Predictions of a model fitted to DFT for real and hypothetical materials:

| Compound | Method | Remark | Work of separation W_sep [J/m^2] |
|---|---|---|---|
| Re(0001) on PbWO4(001) (scheelite structure) | ML-r2SCAN+rVV10 | this method failed a lab check | 1.09 |
| Al(111) on a TeO2(100) (paratellurite type) substrate | ML-r2SCAN+rVV10 | this method failed a lab check | 2.40 |
| Pb(001) on a TaB(101) (CrB type) substrate | ML-r2SCAN+rVV10 | this method failed a lab check | 1.79 |
| Ni(111) on a NbSi2(11−21) (C40 type) substrate | ML-r2SCAN+rVV10 | this method failed a lab check | 4.32 |
| TiAl(101) on a Mo2B(101) (CuAl2 type) substrate | ML-r2SCAN+rVV10 | this method failed a lab check | 4.42 |
| Pb(111) on a BeAl2O4(100) (olivine type) substrate | ML-r2SCAN+rVV10 | this method failed a lab check | 0.90 |
| Na(110) on a PtSi(011) (MnP type) substrate | ML-r2SCAN+rVV10 | this method failed a lab check | 1.65 |
| Al(111) on Nb2O5(100) (B-type pentoxide structure) | ML-r2SCAN+rVV10 | this method failed a lab check | 1.25 |
| Pt(001) on a LaAlO3(10−14) (rhombohedral perovskite type) substrate | ML-r2SCAN+rVV10 | this method failed a lab check | 1.52 |
| CoAl(110) on Ti-ended Ti5Si3(10−11) (Mn5Si3 structure) | ML-r2SCAN+rVV10 | this method failed a lab check | 3.53 |
| Mg(0001) on Sr-ended SrZrO3(010) (orthorhombic perovskite structure) | ML-r2SCAN+rVV10 | this method failed a lab check | 0.72 |
| Tl(0001) on a MoB2(10−14) (rhombohedral MoB2 type) substrate | ML-r2SCAN+rVV10 | this method failed a lab check | 1.60 |
| Tl(0001) on a Nb2O5(111) (B-type pentoxide type) substrate | ML-r2SCAN+rVV10 | this method failed a lab check | 0.50 |
| Os(0001) on an OsO2(101) (rutile type) substrate | ML-r2SCAN+rVV10 | this method failed a lab check | 2.99 |
| Pt(001) on a MoSi2(110) (molybdenum disilicide type) substrate | ML-r2SCAN+rVV10 | this method failed a lab check | 4.90 |
| Rh(111) on a W2C(111) (ζ-Fe2N type) substrate | ML-r2SCAN+rVV10 | this method failed a lab check | 4.43 |
| Fe(110) on Ti2N(110) (anti-rutile structure) | ML-r2SCAN+rVV10 | this method failed a lab check | 3.57 |
| Ni(111) on a B-ended ScB2(11−21) (aluminium diboride type) substrate | ML-r2SCAN+rVV10 | this method failed a lab check | 4.65 |
| Ni(111) on a B-ended W2B(001) (CuAl2 type) substrate | ML-r2SCAN+rVV10 | this method failed a lab check | 4.68 |
| Fe(110) on an YF3(010) (β-YF3 type) substrate | ML-r2SCAN+rVV10 | this method failed a lab check | 0.56 |
| Cu(001) on a ZrO2(−111) (baddeleyite structure) substrate | ML-r2SCAN+rVV10 | this method failed a lab check | 1.10 |
| La(111) on a Ta-ended TaN(10−12) (tungsten carbide structure) substrate | ML-r2SCAN+rVV10 | this method failed a lab check | 3.02 |
| La(001) on TiB(101) (FeB structure) | ML-r2SCAN+rVV10 | this method failed a lab check | 2.86 |
| Mg(0001) on a Zr-ended SrZrO3(010) (orthorhombic perovskite type) substrate | ML-r2SCAN+rVV10 | this method failed a lab check | 0.86 |
| Rh(111) on a WSi2(001) (molybdenum disilicide type) substrate | ML-r2SCAN+rVV10 | this method failed a lab check | 5.10 |
| Cu3Au(111) on a CaWO4(112) (scheelite type) substrate | ML-r2SCAN+rVV10 | this method failed a lab check | 0.60 |
| Cd(0001) on a SrSnO3(001) (orthorhombic perovskite type) substrate | ML-r2SCAN+rVV10 | this method failed a lab check | 0.82 |
| Al(001) on a NaTaO3(001) (orthorhombic perovskite type) substrate | ML-r2SCAN+rVV10 | this method failed a lab check | 1.14 |
| Sc(0001) on a MgCO3(10−14) (calcite type) substrate | ML-r2SCAN+rVV10 | this method failed a lab check | 1.39 |
| Zn(0001) on MoC(10−10) (tungsten carbide structure) | ML-r2SCAN+rVV10 | this method failed a lab check | 2.03 |
| Mo(110) on a TiO2-ended BaTiO3(001) (cubic perovskite type) substrate | ML-r2SCAN+rVV10 | this method failed a lab check | 2.52 |
| Hf(0001) on AlF3(11−20) (rhombohedral trifluoride structure) | ML-r2SCAN+rVV10 | this method failed a lab check | 1.18 |